The following values are all machine-learning estimates of the named functional's results, rather than calculations or measurements. Some random noise has been added.

Evaluating the binding energy (positive if they attract) (between neutral defects) for a niobium–zirconium defect pair (Nbᵢ–Zr_Sn) in α-tin(II) oxide (P4/nmm, No. 129) with surrogate hybrid DFT (HSE06) gives about -0.1 eV.
Question: For Bi on O's site next to interstitial Hf in ceria (CeO2) (Fm-3m), what is the binding energy (positive if they attract) (between neutral defects) in surrogate hybrid DFT (HSE06)? Answer: 0.9 eV.
For a Cu substitutional on In complexed with the Zr interstitial in cubic In2O3, we find the surrogate hybrid DFT (HSE06) E_b (neutral pair from neutral constituents, energy released on pairing) to be 4.9 eV.
Surrogate hybrid DFT (HSE06) binding energy for neutral defects (positive if bound) for B on Si's site next to interstitial Sc in beta-Si3N4 (P63/m): 5.2 eV.
For the (Ga_Ti–C_i) defect complex in tetragonal strontium titanium oxide (I4/mcm, tetragonal), the pair binding energy (neutral defects, energy cost of separating the pair) expected from surrogate hybrid DFT (HSE06) is about 1.6 eV.
For the binding energy of the complex for neutral pair from neutral constituents (positive means attraction) of the Ptᵢ-Scᵢ complex in hexagonal boron nitride, surrogate hybrid DFT (HSE06) yields 2.12 eV.
Based on surrogate hybrid DFT (HSE06), the Eb (neutral defects, positive if bound) for the Sc–Li complex (Sc_i–Li_i) in ceria (CeO2) (Fm-3m, No. 225) is estimated at 1.1 eV.
The binding energy Eb (positive = bound) for neutral pair from neutral constituents obtained with surrogate hybrid DFT (HSE06) for a pair made of a Sn atom occupying a Ga lattice site and interstitial vanadium in zinc-blende GaAs (F-43m, #216) is 0.4 eV.
At the surrogate hybrid DFT (HSE06) level, the binding energy (energy released on pairing) for neutral pair from neutral constituents for a nearest-neighbor Ba_Ga–Pd_i pair in gallium monoarsenide is 1.88 eV.
Surrogate hybrid DFT (HSE06) puts the pair binding strength (energy by which the neutral pair lies below its separate neutral constituents) for one H atom adsorbed on the sheet immediately neighbouring one Sn atom in place of a host Mo atom in 1L-MoSe2 at 1.58 eV.
Our surrogate hybrid DFT (HSE06) estimate of the complex binding energy (positive means attraction) for neutral pair from neutral constituents for Ti_Mg–Cl_i in rock-salt MgO is 6.28 eV.
The surrogate hybrid DFT (HSE06) value of the defect-pair binding energy for the first-neighbour pair formed by an extra W atom on the monolayer and the Si_Mo substitutional defect in 1L-MoTe2 (remark: all defects neutral) is about 3.2 eV.
